A fitted model's guesses for possibly hypothetical materials (not simulated directly).

compound, functional, remark, p-type Schottky barrier height [eV]
Ta2GaC(0001) contact on BaMg2Sb2(0001), ML-r2SCAN+rVV10 with HSE06 band edges, this method failed a lab check, 1.1
"TiAl3(001) contact on Pr2O2S(0001), lattice match 3", ML-r2SCAN+rVV10 with HSE06 band edges, this method failed a lab check; 4f levels left out, 3.2